| Compound | Symmetry | Theory | Interband imaginary permittivity ε″ at 3 eV |
|---|---|---|---|
| Au6Ag14Zn4Sc3Y2 | I4/mmm, tetragonal | ML-r2SCAN | 8.0 |
| Ir3Hf2Ca | P4/mmm, tetragonal | ML-r2SCAN | 9.7 |
| La2Si4AlSn3 | P-4m2, tetragonal | ML-r2SCAN | 18.6 |
| Zn5Mn2LaSr9Ba12 | R3m, rhombohedral | ML-r2SCAN | 4.00 |
| Ga7C | P2/m, monoclinic | ML-r2SCAN | 19.8 |
| CoTe2S6 | C2/m | ML-r2SCAN+rVV10 | 15.0 |
| Sc5SeS4 | Immm, orthorhombic | ML-r2SCAN | 1.32 |
| Pt2SrGe2 | P4/nmm, tetragonal | ML-r2SCAN | 6.01 |
| Mn4GaAlB2 | P-6m2 | ML-r2SCAN | 14.4 |
| Sr3Ge4Si2 | C2/m, monoclinic | ML-r2SCAN | 14.4 |
| In2SnIr2RhY3 | Amm2, orthorhombic | ML-r2SCAN | 15.1 |
| La2AuTe | Cmcm | ML-r2SCAN+rVV10 | 5.55 |
| Ba2Zr3Co8AgPd4 | F222 | ML-r2SCAN | 15.3 |
| HfZr2PtCu2Sn3 | Amm2 | ML-r2SCAN | 16.6 |
| Rh2SbO6 | P42/mnm, tetragonal | ML-r2SCAN | 4.44 |
| Be2Mn3Si | P-3m1, trigonal | ML-r2SCAN | 13.5 |
| OsGa4W | Cmmm, orthorhombic | ML-r2SCAN | 23.9 |
| TaTi4Si3 | I4/mcm, tetragonal | ML-r2SCAN | 14.7 |
| Ir3AlNb24Mn2 | Cmmm, orthorhombic | ML-r2SCAN | 18.2 |
| SnPt5Ni6 | P2/m, monoclinic | ML-r2SCAN | 11.7 |
| Mo5Tc4VNbTa3 | Fm-3m, cubic | ML-r2SCAN | 25.7 |
| SnMg20Ca3Ge8 | P1, triclinic | ML-r2SCAN | 18.8 |
| Ti6FeNi6Pt5 | P4mm | ML-r2SCAN | 24.5 |
| Y4PtTeS2 | P2/m | ML-r2SCAN | 6.17 |
| Sc3Rh4P4 | Immm | ML-r2SCAN | 16.4 |
| Zr4MnTe8 | C2/m, monoclinic | ML-r2SCAN+rVV10 | 8.7 |
| GaZnCuBa | C2/m, monoclinic | ML-r2SCAN | 9.6 |
| PdCoRu2C | P4/mmm | ML-r2SCAN | 16.1 |
| Pt21Ru2Ga6La | C222, orthorhombic | ML-r2SCAN | 16.6 |
| Ni9In2La | R-3m, rhombohedral | ML-r2SCAN | 10.9 |
| ZrMgSc | P4/nmm, tetragonal | ML-r2SCAN | 11.0 |
| GaNi6Ca2 | C2/m, monoclinic | ML-r2SCAN | 9.9 |